To the reader: each result here is what a machine-learned model estimates the named functional would give, not a calculation or measurement. Some random noise has been added.

Property: binding energy (positive if they attract) (between neutral defects); system: the Y<sub>Ge</sub>–Zn<sub>Ge</sub> pair in diamond-cubic Ge (Fd-3m, cubic); estimated HSE06 value: 1.6 eV.
Turning to Pt(111)/rutile-structured RuO2(110) with fluorine impurities at 1.1e15 cm⁻² between film and substrate (remark: not checked against measurements), the estimated r²SCAN relaxed separation energy per unit area amounts to 1.00 J/m2.
The short answer is that the estimated HSE06 association energy for neutral pair from neutral constituents (energy released on pairing) for an Ag–In defect pair (AgSi–InGe) in zinc-blende Si0.5Ge0.5 (#216, atomically ordered alloy) is 0.63 eV.
Modelling a vacant site bordered by one Zn and two Mg in substitutional positions in diamond-cubic Ge (Fd-3m) (remark: all defects neutral) with estimated HSE06, one finds that the total binding energy is 3.6 eV.
For the defect in Si made by adding the chromium interstitial to the Ge3V complex (remark: all defects neutral), we find the estimated HSE06 stepwise interstitial binding energy to be 2.7 eV.
We report the estimated HSE06 Eb (> 0 is attractive) for neutral defects for a substitutional Mo dopant complexed with a substitutional Mo dopant (Mo_Si–Mo_Si) in elemental silicon-I as 1.39 eV.
This section concerns the (Wᵢ–V_{O}) defect complex in alpha-Al₂O₃, whose binding energy (positive means attraction) for neutral pair from neutral constituents in estimated HSE06 is 4.16 eV.
